Neural-network predictions for real and hypothetical materials (not first-principles results):

[ML-RPBE] TeIrO4 (space group Cmmm), (010)-oriented surface: OOH adsorption energy (RPBE) = 4.10 eV
[an ML model of the study of adsorption in HSE06+D4 (starting from r2SCAN's structures)] Y2AuGe (space group Amm2), (010)-oriented surface: oxygen adsorption energy E_ads at the HSE06-D4 level = -2.03 eV
[an ML model of the study of adsorption in HSE06 (starting from r2SCAN's structures)] manganese selenite (space group Pnma), (102)-oriented surface: energy of fluorine adsorption with the Heyd–Scuseria–Ernzerhof (HSE06) functional = 0.78 eV
[ML-RPBE] Ga9Ge2SiBiSe5 (space group C2), (100)-oriented surface: CO adsorption energy (RPBE) = -0.11 eV
[ML-r²SCAN] Ti4GaAlO2 (space group P-6m2), (21-30)-oriented surface: NH3 adsorption energy (r2SCAN) = -1.09 eV
[ML-r²SCAN] Mn3Au (space group P4/mmm), (103)-oriented surface: NH3 adsorption energy (r2SCAN) = -0.83 eV
[an ML model of the study of adsorption in HSE06+D4 (starting from r2SCAN's structures)] Y2Th2WO10 (space group R-3m), (0001)-oriented surface: fluorine adsorption energy E_ads at the HSE06-D4 level = 1.56 eV
[ML-RPBE] Cu2ZnN3 (space group P-3m1), (0001)-oriented surface: OH adsorption energy (RPBE) = 0.57 eV
[an ML model of the study of adsorption in HSE06 (starting from r2SCAN+rVV10's structures)] Sc3CoO6 (space group Ia-3), (100)-oriented surface: energy of hydrogen adsorption with the Heyd–Scuseria–Ernzerhof (HSE06) functional = -1.39 eV
[ML-r²SCAN] Ca2MoO4 (space group I4/mmm), (001)-oriented surface: S adsorption energy (r2SCAN) = -1.14 eV
[ML-RPBE] Ti4WC4N (space group R-3m), (01-12)-oriented surface: adsorption energy of atomic hydrogen at the GGA-RPBE level = -0.31 eV
[ML-r²SCAN] Hf2TiC3 (space group P-3m1), (0001)-oriented surface: CO adsorption energy (r2SCAN) = -2.35 eV
[an ML model of the study of adsorption in HSE06 (starting from r2SCAN's structures)] Mg9ZnGa7Cu42 (space group P4/mmm), (001) surface: energy of hydrogen adsorption with the Heyd–Scuseria–Ernzerhof (HSE06) functional = -0.12 eV
[an ML model of the study of adsorption in HSE06+D4 (starting from r2SCAN's structures)] tungsten digermanide (space group I4/mmm), (001)-oriented surface: hydrogen adsorption energy E_ads at the HSE06-D4 level = -0.36 eV
[ML-r²SCAN] LaBe2N2 (space group I4/mcm), (111)-oriented surface: NH3 adsorption energy (r2SCAN) = -1.06 eV
[ML-RPBE] CaPt2Sn2 (space group P4/nmm), (001)-oriented surface: adsorption energy of atomic hydrogen at the GGA-RPBE level = -0.09 eV